# Surrogate-model predictions for known or invented materials (not calculations)

[ML-r2SCAN+U] Y2FeTeO6 in P-1: electron density of states mass = 1.50 m_e
[ML-r2SCAN+U] Al1 In1 O5 Pb1 in Pbam: electron density of states mass = 0.267 m_e
[ML-DFT-r2SCAN] Cs1 F24 P4 Rb3 in P3m1: electron density of states mass = 0.72 m_e
[ML-r2SCAN+U] Al2 O24 P6 Sb2 Zn1 in P-1: electron density of states mass = 0.76 m_e
[ML-DFT-r2SCAN] Rb2AsAuF10 in P42/m: electron density of states mass = 16.3 m_e
[ML-r2SCAN+rVV10] Al2 Ce1 Na3 S6 in C2/m: electron density of states mass = 2.52 m_e
[ML-r2SCAN+rVV10] Al1 Ga1 S1 Se1 in P3m1: electron density of states mass = 1.50 m_e
[ML-r2SCAN+rVV10] sulfuric acid in C2/c: electron density of states mass = 0.55 m_e